Learned estimates of DFT results for possibly hypothetical materials (not simulated directly)

When tetragonal LaHf$_{2}$Rh$_{2}$ [I4/mmm] is calculated with ML-r2SCAN meta-GGA, the ΔE$_{f}$ is -0.7 eV/atom. When trigonal ZnNi$_{2}$Se$_{2}$ [P3m1] is calculated with ML-r2SCAN meta-GGA, the ΔE$_{f}$ is -0.3 eV/atom. We ran ML-r2SCAN meta-GGA on tetragonal W$_{3}$Mn [P4/mmm] and found that its ΔE$_{f}$ is 0.1 eV/atom. We ran ML-DFT (PBEsol) on RuCoNi2B2 [F-43m] and found that its ΔE$_{f}$ is -0.3 eV/atom.